rhombohedral Bi2Te2S(0001)/orthorhombic CoGe2(201) by ML-r2SCAN+rVV10 (remark: this method failed a lab check) => W_sep 0.6 J m-2